We take the ML-estimated forbidden gap of Li0.73ZnCu1.27SnS4 to be 1.6 electron-volts. Short answer: ML-estimated bandgap of RbHo0.8Ce0.2S2 is 2.8 eV. Panel (b): Ag0.928Na1.97Rb0.1YCl6, room-temperature ML-estimated band gap 5.29 eV. The ML-estimated bandgap characteristic of CdFe4Cu3O12 is 0.69 eV.